Estimates from a network trained on simulations for known or invented materials (not first-principles results)

[ML-DFT-HSE06] MgHgSr2Se4 in I-42m, tetragonal: refractive index = 2.38